Estimated by a model fitted to DFT

| Formula | Theory | Remark | Ideal work of separation [J/m2] |
|---|---|---|---|
| CuAu(001)/Zr2Ni(110) junction | ML-r2SCAN+rVV10 | - | 3.86 |
| Be(0001) coating on Ga2O3(100) (β-gallia structure) | ML-r2SCAN+rVV10 | this method failed a lab check: a work of adhesion's change between two substrates | 0.62 |
| RbBr(100)/AlN(10-10) junction | ML-r2SCAN+rVV10 | - | 0.82 |
| RuB2(001)/LiBr(100) junction | ML-r2SCAN+rVV10 | this method failed a lab check: work of separation | 0.97 |
| I4/mmm MoSi2(001) on P-3m1 Sb2Te(0001) | ML-r2SCAN+rVV10 | - | 0.89 |
| Pnnm CrB4(100) on P3121 GeO2(10-10) | ML-r2SCAN+rVV10 | this method failed a lab check: work of separation | 3.3 |
| Ni(100)/tetragonal YSi2(001) junction | ML-r2SCAN+rVV10 | - | 4.16 |
| TaAs(001)/FeAl6(111) junction | ML-r2SCAN+rVV10 | - | 3.76 |
| ZrW2(110)/BaSrTi2O6(100) [perovskite (110)] junction | ML-r2SCAN+rVV10 | this method failed a lab check: work of separation | 2.71 |
| Pm-3m ScPt(110) on Pnnm Pd2B(110) | ML-r2SCAN+rVV10 | - | 2.64 |
| Fm-3m LiBr(100) on F-43m GaSb(100) | ML-r2SCAN+rVV10 | - | 0.24 |
| Pm-3m ZrRh3(111) on Pmc21 AlInN2(010) [wurtzite (10-10)] | ML-r2SCAN+rVV10 | this method failed a lab check: work of separation | 2.87 |